Machine-learning estimates, not calculations

crystal & functional & remark & ideal work of separation [J/m²] \\
\hline
cubic SrHg (111) on top of cubic LaCd (111) & ML-estimated r²SCAN+rVV10 & - & 1.99 \\
tetragonal CoPt (101) on top of tetragonal Hf$_{2}$Si (001) & ML-estimated r²SCAN+rVV10 & - & 4.53 \\
orthorhombic ZrTe$_{5}$ (010) on top of rhombohedral InSe (0001) & ML-estimated r²SCAN+rVV10 & this method failed a lab check: work of separation & 0.19 \\
R-3m Bi(01-12) on Pm-3m TbZn(111) & ML-estimated r²SCAN+rVV10 & - & 2.1 \\
hexagonal YSi$_{2}$ (10$\bar{1}$0) on top of MgCu2-type NdPt$_{2}$ (110) & ML-estimated r²SCAN+rVV10 & - & 3.21 \\
Pm-3m TlBr(100) on Fm-3m BaTe(100) & ML-estimated r²SCAN+rVV10 & - & 0.29 \\
P4/mmm NbRu(101) on P6/mmm TiB2(0001) & ML-estimated r²SCAN+rVV10 & - & 5.85 \\
cubic Bi$_{4}$Si$_{3}$O$_{12}$ (110) on top of t-HfO$_{2}$ (100) & ML-estimated r²SCAN+rVV10 & - & 1.4 \\